ML estimates for possibly hypothetical materials (not first-principles results):

When 1L MoTe$_{2}$ on a ZrSiSe electrode is calculated with ML-r2SCAN+rVV10 with HSE06 band edges (remark: this method failed a lab check), the electron barrier height is 1.2 eV.
When amorphous P42Si36H22 at 1.946 g/cm³ is calculated with ML-r2SCAN+rVV10 (remark: a learned potential made the glass), the Young's modulus is 52 GPa.
When GeSiTe glass (atomic ratio Ge:Si:Te = 30:16:54) is calculated with ML-r2SCAN with HSE06's shift (remark: a learned potential made the glass; this method failed a lab check), the estimated Tauc gap energy E$_{T}$ is 0.7 eV.
When In$_{2}$TcSbO$_{8}$ (#65) is calculated with ML-r2SCAN+U, the estimated VBM–CBM gap is 0.6 eV.